Rough figures, taken from calculations and perturbed at random

approximate HSE06 predicts that the nearest-neighbour configuration of one Mg atom in place of a host B atom and Si at a site normally held by B in cubic BN has a transition level for +1/0 relative to the VBM of 0.24 eV. approximate HSE06 gives S on N's site next to Si on Al's site in wurtzite AlN a ε(+2/+1) above the valence band maximum of 4.54 eV. approximate HSE06 predicts that Zn in place of one Si atom paired with a Fe interstitial in diamond cubic Si (space group Fd-3m) has a ε(0/-1) above the valence band maximum of 0.57 eV. approximate HSE06 gives La on the Hf site paired with S at an O site in monoclinic HfO2 (remark: a level of La_Hf–S_O may be missing) a thermodynamic +1/-1 level above the valence band of 2.4 eV.